Machine-learning estimates, not calculations

ML-predicted r²SCAN+rVV10 predicts that antiperovskite Ti3InN(100) deposited on hexagonal WN(10-10) has a work of separation of 4.5 J/m².
ML-predicted r²SCAN+rVV10 gives SiO2(110) [I-42d] deposited on rhombohedral Ga2O3(01-12) a work of separation of 1.48 J/m².